Values estimated by a neural network for possibly hypothetical materials

Q: What does ML-r²SCAN+rVV10 shifted to the HSE06 gap give for Y$_4$As$_2$S$_9$ (P-3c1)?
A: The Abbe number is 7.0.

Q: What does ML-r²SCAN shifted to the HSE06 gap + SOC give for Mg$_2$BiTe$_2$RhO$_{10}$ (C2)?
A: The Abbe number is 12.4.

Q: What does ML-r²SCAN+U shifted to the HSE06 gap give for SnPbBaF$_6$ (P4/nmm)?
A: The Abbe number is 27.8.

Q: What does ML-r²SCAN+rVV10 shifted to the HSE06 gap give for SnAlAsO$_4$ (P4$_2$/m)?
A: The Abbe number is 17.3.

Task: estimate the ML-r²SCAN shifted to the HSE06 gap result for CaAlVO5 (Pbca).
Answer: Abbe number 25.7

Q: What does ML-r²SCAN+rVV10 shifted to the HSE06 gap give for U(BH4)4 (P42/nmc)?
A: The Abbe number is 35.9.

Task: estimate the ML-r²SCAN shifted to the HSE06 gap result for Zn$_2$K$_4$Rb$_2$O$_5$ (C2/m).
Answer: Abbe number 16.6

Task: estimate the ML-r²SCAN+rVV10 shifted to the HSE06 gap result for C$_{12}$H$_{13}$ZrO$_3$RuSi (C222).
Answer: Abbe number 18.2

Q: What does ML-r²SCAN+rVV10 shifted to the HSE06 gap give for Al$_5$H$_7$N$_3$ (P2$_1$2$_1$2$_1$)?
A: The Abbe number is 28.6.

Task: estimate the ML-r²SCAN+rVV10 shifted to the HSE06 gap result for N9H3Co2FO6 (C2/c).
Answer: Abbe number 18.4

Q: What does ML-r²SCAN shifted to the HSE06 gap give for Zr$_{24}$Sc$_2$O$_{51}$ (Pmm2)?
A: The Abbe number is 36.9.

Q: What does ML-r²SCAN+rVV10 shifted to the HSE06 gap give for NaB$_3$H$_8$ (Pmn2$_1$)?
A: The Abbe number is 47.4.

Q: What does ML-r²SCAN shifted to the HSE06 gap give for ZnBe2V2O8 (P-3)?
A: The Abbe number is 24.6.

Q: What does ML-r²SCAN shifted to the HSE06 gap give for SbS$_2$ (Pna2$_1$)?
A: The Abbe number is 6.12.

Q: What does ML-r²SCAN+U shifted to the HSE06 gap give for Ca4V3Cr2N2O19 (P21/c)?
A: The Abbe number is 17.3.

Task: estimate the ML-r²SCAN+rVV10 shifted to the HSE06 gap result for C$_2$H$_{12}$GaN$_2$O$_{11}$As$_3$ (Cc).
Answer: Abbe number 59.7